Estimates for ideal, clean interfaces

surrogate r²SCAN+rVV10 gives Pt(110) grown on PdTe(101̄0) an ideal work of separation of 2.43 J m⁻².